Calculated results with some random noise added

- 4H-SiC in #186, B_C–Be_Si center: approximate DFT-HSE06 (remark: B_C–Be_Si can rearrange into a lower defect) (2-/1-) double acceptor level below the conduction band 0.99 eV